Machine-learning estimates for known or invented materials

We ran ML-r2SCAN on the point defect V$_{N}$ (q = 0) in orthorhombic As$_3$H$_{20}$C$_{16}$N (No. 67) (at the N-rich extreme) and found that its formation enthalpy is 2.30 eV.
We ran ML-r2SCAN on a neutral N vacancy in SrMg2N2 (I4/mcm) (N-rich) and found that its formation enthalpy is 3.63 eV.
We ran ML-r2SCAN+rVV10 on a neutral Te vacancy in Lu2Te3 (R-3m) (Te-rich) and found that its formation enthalpy is 3.91 eV.
We ran ML-r2SCAN on the point defect V$_{Ge}$ (q = 0) in monoclinic Re$_2$GePt$_3$ (No. 12) (at the Ge-rich extreme) and found that its formation enthalpy is 1.42 eV.